# Neural-network predictions for possibly hypothetical materials (not first-principles results)

Compound & Method & Remark & Result \\
\hline
monoclinic NdPO4(001) on a trigonal SnS2(0001) substrate & ML-r2SCAN+rVV10 with HSE06 band edges & 4f levels left out & CBO (NdPO4 − SnS2) 4.32 eV \\
Fd-3m Lu2Ti2O7(110) on Fm-3m Li2S(111) & ML-r2SCAN+rVV10 with HSE06 band edges & - & CBO (Lu2Ti2O7 − Li2S) -1.83 eV \\
hexagonal MoS2(0001) on a cubic KHgF3(100) substrate, lattice match 4 & ML-r2SCAN+rVV10 with HSE06 band edges & - & CBO (MoS2 − KHgF3) -0.53 eV \\
orthorhombic Sb2S3(100) on a tetragonal ZnGa2Te4(001) substrate, lattice match 2 & ML-r2SCAN+rVV10 with HSE06 band edges & - & CBO (Sb2S3 − ZnGa2Te4) -0.82 eV \\
orthorhombic perovskite YScO3(110) on a HfO2(001) (Pbca) substrate, lattice match 3 & ML-r2SCAN+rVV10 with HSE06 band edges & - & CBO (YScO3 − HfO2) 1.05 eV \\
orthorhombic Sr2Nb2O7(010) on an ilmenite-type CaSnO3(0001) substrate & ML-r2SCAN+rVV10 with HSE06 band edges & - & CBO (Sr2Nb2O7 − CaSnO3) -1.32 eV \\
C54 RuAl2(001) on a monoclinic Y2SiO5(11-1) substrate & ML-r2SCAN+rVV10 with HSE06 band edges & - & CBO (RuAl2 − Y2SiO5) -1.36 eV \\
tetragonal Cu2ZnGeS4(103) on a trigonal CaMg2N2(0001) substrate & ML-r2SCAN+rVV10 with HSE06 band edges & - & CBO (Cu2ZnGeS4 − CaMg2N2) -1.99 eV \\